Compound & Symmetry & Case & Method & Remark & Result \\
\hline
NaH$_2$AsO$_4$·H$_2$O & P2$_1$/m & (0 0 1) slab, from the bulk band edges & ML-r²SCAN+rVV10 & - & IP 7.57 eV \\
InMnRhGe$_2$ & P1 & - & ML-r²SCAN & - & predicted energy gap 0.00 eV \\
Ba$_2$Ga$_2$(B$_2$O$_5$)(BO$_3$)$_2$ & C2/c & iridium at the gallium position (Ir$_\text{Ga}$) & ML-r²SCAN with HSE06 band edges & further charges may be stable & (1−/0) CTL above the VBM 4.33 eV \\
β-(In$_x$Ga$_{1-x}$)$_2$O$_3$ (x = 0.25)/β-(Al$_x$Ga$_{1-x}$)$_2$O$_3$ (x = 0.75) heterostructure on β-Al$_{0.25}$In$_{0.25}$Ga$_{1.5}$O$_3$(001) & - & - & an ML model of a dielectric-dependent hybrid + SOC & this method failed a lab check & VBO (β-In$_{0.5}$Ga$_{1.5}$O$_3$ − β-Al$_{1.5}$Ga$_{0.5}$O$_3$) 0.37 eV \\
FeBr$_3$ (0001) (R$\bar{3}$)/cubic Si (110) heterostructure & - & - & ML-r²SCAN+rVV10 with HSE06 band edges & - & VBO (FeBr$_3$ − Si) -1.16 eV \\
In0.375Ga0.625As0.75P0.25/Al0.9375Ga0.0625Sb on InAs(001) & - & - & ML-HSE06 + SOC & this method failed a lab check & CBO (Al$_{0.9375}$Ga$_{0.0625}$Sb − In$_{0.375}$Ga$_{0.625}$As$_{0.75}$P$_{0.25}$) 1.16 eV \\
Nb3Cl8 & P-3m1 & - & ML-r²SCAN+rVV10 and HSE06 & - & total (electronic + ionic) dielectric constant 7.2 \\
Li$_2$Nb$_2$Ga$_5$Au$_5$ & Cm & - & ML-r²SCAN & - & electron-phonon resistivity at 300 K 52 μΩ·cm \\
C2/m Ni3Sn4(100) on Fm-3m Cs2TeCl6(100) & - & - & ML-r²SCAN+rVV10 & this method failed a lab check & work per unit area to separate the interface into two free surfaces 0.45 J/m^2 \\
Ba$_4$Zr$_2$Pd & C2/m & - & ML-r²SCAN & - & plasma energy ħω_p 1.75 eV \\
Cu$_2$CTe$_3$ & P3$_1$21 & (10$\bar{1}$0) slab & ML-r²SCAN & - & vacuum work function 4.81 eV \\
RbBaScTeO$_6$ & F$\bar{4}$3m & - & ML-HSE06 & - & predicted energy gap 4.36 eV \\
IrZn & P4/mmm & (101) surface & ML-r²SCAN & - & chlorine adsorption energy calculated with the r²SCAN functional -1.15 eV \\
Bi/amorphous ZrO$_2$, interfacial oxygen 4.5 nm⁻² & - & - & ML-r²SCAN & a learned potential made the glass & work of adhesion W$_{ad}$ for rigid separation 2.25 J/m^2 \\
LaGaO$_3$/Sr$_{0.5}$Ca$_{0.5}$Sn$_{0.5}$Ti$_{0.5}$O$_3$ heterostructure on K$_{0.5}$Ag$_{0.5}$SbO$_3$(001) & - & - & an ML model of a dielectric-dependent hybrid + SOC & this method failed a lab check & VBO (LaGaO$_3$ − Sr$_{0.5}$Ca$_{0.5}$Sn$_{0.5}$Ti$_{0.5}$O$_3$) 0.32 eV \\
Na$_3$Ba$_2$RuO$_6$ & C2/m & - & ML-r²SCAN & - & effective mass of a hole (m*$_h$) 8.7 mₑ \\
orthorhombic Sr$_2$Sn (001)/monoclinic SrAl$_4$O$_7$ (100) heterostructure & - & - & ML-r²SCAN+rVV10 with HSE06 band edges & - & VBO (Sr$_2$Sn − SrAl$_4$O$_7$) 4.87 eV \\
SiMoS$_4$ & P$\bar{3}$m1 & - & ML-rev-vdW-DF2 & - & ΔH$_f$ -0.70 eV/atom \\
BaInF6 & #2 & - & ML-r²SCAN & - & predicted energy gap 1.01 eV \\
Pd/GaAs (110) & - & - & ML-r²SCAN & - & interfacial energy -1.49 J/m^2 \\
Na$_3$NbO$_4$ (sodium orthoniobate) & P2/c & (1 0 $\bar{1}$) slab & ML-r²SCAN+rVV10 & - & IP 5.32 eV \\
Sr$_3$Al$_3$Ge$_2$SbO$_{14}$ & P321 & lithium at the strontium position (Li$_\text{Sr}$) & ML-DD-RSH-CAM & further charges may be stable & (1−/0) CTL above the VBM 2.60 eV \\
RhTi$_2$SiSe$_2$ & P$\bar{4}$m2 & - & ML-r²SCAN & - & predicted energy gap 0.00 eV \\
H$_3$P$_5$O$_9$ & P$\bar{1}$ & vanadium at the hydrogen position, under the most favorable growth conditions for the defect & ML-r²SCAN with HSE06 band edges & further charges may be stable & ΔH$_f$ (E$_F$ = E$_{VBM}$ + E$_g$/2) 3.23 eV \\
Cu (001)/Ta$_3$N$_5$ (011) & - & - & ML-r²SCAN+rVV10 & this method failed a lab check & reversible work per unit area to separate the interface into two free surfaces 1.56 J/m^2 \\
Cs$_2$Ta$_3$Pt$_3$O$_{14}$ & Amm2 & - & ML-PBEsol+U & without LO-TO splitting & maximum zone-center phonon frequency (no LO-TO splitting) 838 cm-1 \\
Ba$_2$O(CN$_2$) & R$\bar{3}$m & lithium at the barium position (Li$_\text{Ba}$), under the most favorable growth conditions for the defect & ML-r²SCAN with HSE06 band edges & further charges may be stable & ΔH$_f$ (E$_F$ = E$_{VBM}$ + E$_g$/2) 1.33 eV \\
Re (0001)/NaTaO$_3$ (010) & - & - & ML-r²SCAN+rVV10 with HSE06 band edges & - & barrier height Φ$_{Bn}$ 0.34 eV \\
amorphous Ge16Si5Ga4Se62Te13 & - & - & ML-r²SCAN+D3 & a learned potential made the glass & formation energy -0.17 eV/atom \\
Pa$_3$Sb & Pm$\bar{3}$m & - & ML-r²SCAN & - & ΔH$_f$ -0.29 eV/atom \\
Ba$_3$Ir$_8$Ge$_7$P & Amm2 & - & ML-r²SCAN & - & ΔH$_f$ -0.65 eV/atom \\
ML MoSe$_2$ on an IrTe$_2$ electrode & - & - & ML-r²SCAN+rVV10 with HSE06 band edges & this method failed a lab check & barrier height Φ$_{Bn}$ 0.98 eV \\